Machine-learning estimates, not calculations

monoclinic ZrO2 (P2_1/c), Mg–O defect pair (Mg_Zr–O_i)
functional: ML-predicted HSE
E_b (Fermi level at the host's own trapped hole's level, > 0 is attractive): -0.05 eV

α-quartz SiO2 (P3_221), Zn–F defect pair (Zn_Si–F_i)
functional: ML-estimated HSE
E_b (Zn_Si^0 + F_i^+ ⇌ (Zn_Si-F_i)^+, > 0 is attractive): 1.2 eV

diamond-cubic Ge (Fd-3m), Zn–Mn defect pair (Zn_Ge–Mn_i)
functional: ML-HSE
E_b (Zn_Ge^2- + Mn_i^2+ ⇌ (Zn_Ge-Mn_i)^0, > 0 is attractive): 1.46 eV

4H-SiC (P63mc), Sn on C's site next to interstitial Cl
functional: ML-estimated HSE
E_b (Sn_C^2+ + Cl_i^+ ⇌ (Sn_C-Cl_i)^3+, > 0 is attractive): -0.19 eV

hexagonal BN, Ca–B defect pair (Ca_B–B_i)
functional: ML-HSE
E_b (Ca_B^- + B_i^+ ⇌ (Ca_B-B_i)^0, > 0 is attractive): 2.57 eV

corundum (Al2O3), Fe–Cr defect pair (Fe_Al–Cr_i)
functional: ML-predicted HSE
E_b (neutral defects, > 0 is attractive): 2.52 eV

α-GaN, Y–Ni defect pair (Y_Ga–Ni_i)
functional: estimated HSE
E_b (E_F at the VBM, > 0 is attractive): 0.21 eV

HfZrO4 (Pc), P on Hf's site next to P on Zr's site, an ordered alloy
functional: ML-HSE
E_b (P_Hf^3- + P_Zr^3- ⇌ (P_Hf-P_Zr)^6-, > 0 is attractive): -0.02 eV

tetragonal rutile SnO2, N–Ti defect pair (N_O–Ti_Sn)
functional: ML-estimated HSE
E_b (N_O^- + Ti_Sn^0 ⇌ (N_O-Ti_Sn)^-, > 0 is attractive): -0.02 eV

bixbyite In2O3, Zn–vacancy defect pair (Zn_In–V_In)
functional: ML-HSE
E_b (Zn_In^- + V_In^3- ⇌ (Zn_In-V_In)^4-, > 0 is attractive): -0.97 eV

monoclinic HfO2, Ni–Co defect pair (Ni_Hf–Co_i)
functional: surrogate HSE
E_b (Ni_Hf^2- + Co_i^- ⇌ (Ni_Hf-Co_i)^3-, > 0 is attractive): 1.03 eV

2H-MoS2 (P6_3/mmc), F–Sn defect pair (F_S–Sn_Mo)
functional: surrogate HSE
E_b (neutral defects, > 0 is attractive): 1.48 eV

β-Ga2O3 (C2/m), In on Ga's site next to interstitial Fe
functional: estimated HSE
E_b (In_Ga^0 + Fe_i^+ ⇌ (In_Ga-Fe_i)^+, > 0 is attractive): -0.04 eV

rutile TiO2 (P4_2/mnm), La–Na defect pair (La_Ti–Na_i)
functional: ML-HSE
E_b (La_Ti^- + Na_i^+ ⇌ (La_Ti-Na_i)^0, > 0 is attractive): 0.03 eV

ZrSiO4 (I41/amd), Mg on Zr's site next to interstitial N
functional: ML-estimated HSE
E_b (neutral defects, > 0 is attractive): 5.13 eV

wurtzite AlN (P63mc), P on Al's site next to interstitial N
functional: ML-predicted HSE
E_b (neutral defects, > 0 is attractive): 3.34 eV